Estimates, from a fitted model

# ML-estimated refractive index; ML-estimated Debye θ [K]; ML-estimated thermal conductivity k [W/(m K)]; ML-estimated fundamental gap [electronvolts]; ML-estimated formation energy [eV/atom]
BaCaAs₂O₇ = 1.72 360 1.78 4.87 -2.4
K₂Sr₂(SO₄)₃ = 1.56 344 1.36 7.57 -2.3